{"formula": "a-Co–Al–Au (60 at.% Co, 27 at.% Al and 13 at.% Au)", "xc": "ML-r²SCAN", "remark": "a learned potential made the glass", "dens. [g/cc]": 8.8}
{"formula": "melt-quenched amorphous HfAlMgOx (Hf:Al:Mg = 83:12:5)", "xc": "ML-r²SCAN+rVV10", "remark": "a learned potential made the glass", "dens. [g/cc]": 8.7}
{"formula": "melt-quenched amorphous SiPAlOx (Si:P:Al = 90:9:1)", "xc": "ML-r²SCAN+rVV10", "remark": "a learned potential made the glass", "dens. [g/cc]": 2.2}
{"formula": "melt-quenched amorphous Ge₀.₅₃Mg₀.₄₇Ox", "xc": "ML-r²SCAN+rVV10", "remark": "a learned potential made the glass", "dens. [g/cc]": 4.0}
{"formula": "melt-quenched amorphous Ga–Nb–Te–Se (53 at.% Ga, 22 at.% Nb, 19 at.% Te and 6 at.% Se)", "xc": "ML-r²SCAN+rVV10", "remark": "a learned potential made the glass", "dens. [g/cc]": 6.3}
{"formula": "melt-quenched amorphous Zr₀.₄₂Ti₀.₃₉W₀.₁₉Ox", "xc": "ML-r²SCAN+rVV10", "remark": "a learned potential made the glass", "dens. [g/cc]": 5.2}
{"formula": "melt-quenched amorphous Ta–Sb–S (18 at.% Ta, 16 at.% Sb and 66 at.% S)", "xc": "ML-r²SCAN+rVV10", "remark": "a learned potential made the glass", "dens. [g/cc]": 4.8}
{"formula": "melt-quenched amorphous Ge₀.₇₄Sn₀.₁₄Nb₀.₁₂Ox", "xc": "ML-r²SCAN+rVV10", "remark": "a learned potential made the glass", "dens. [g/cc]": 4.1}
{"formula": "melt-quenched amorphous gallium indium tin oxide (Ga₀.₄₉In₀.₄Sn₀.₁₁O₁.₅₅₅)", "xc": "ML-r²SCAN+rVV10", "remark": "a learned potential made the glass", "dens. [g/cc]": 6.1}
{"formula": "amorphous Ni70Ca19Si11 oxynitride with 20% N", "xc": "ML-r²SCAN+rVV10", "remark": "a learned potential made the glass", "dens. [g/cc]": 4.6}
{"formula": "a-Y–Bi–B (73 at.% Y, 4 at.% Bi and 23 at.% B)", "xc": "ML-r²SCAN", "remark": "a learned potential made the glass", "dens. [g/cc]": 4.6}
{"formula": "amorphous Pd75Si17Ba8 oxide", "xc": "ML-r²SCAN+rVV10", "remark": "a learned potential made the glass", "dens. [g/cc]": 5.4}
{"formula": "melt-quenched amorphous ZnAlOx (Zn:Al = 79:21)", "xc": "ML-r²SCAN+rVV10", "remark": "a learned potential made the glass", "dens. [g/cc]": 4.9}
{"formula": "melt-quenched amorphous Ge–P–Se–S (16 at.% Ge, 5 at.% P, 71 at.% Se and 8 at.% S)", "xc": "ML-r²SCAN+rVV10", "remark": "a learned potential made the glass", "dens. [g/cc]": 3.9}
{"formula": "melt-quenched amorphous Ta₀.₅₆Nb₀.₁₉La₀.₁₈Ti₀.₀₇Ox", "xc": "ML-r²SCAN+rVV10", "remark": "a learned potential made the glass", "dens. [g/cc]": 6.6}
{"formula": "melt-quenched amorphous Ga₀.₇₂Al₀.₁₅Sn₀.₁₃Ox", "xc": "ML-r²SCAN+rVV10", "remark": "a learned potential made the glass", "dens. [g/cc]": 5.2}